Machine-learning estimates for possibly hypothetical materials (not simulated directly)

## amorphous Ge77Si14Ta9 oxide
ML-r2SCAN+rVV10 results
remark: a learned potential made the glass
density: 3.8 g/cm³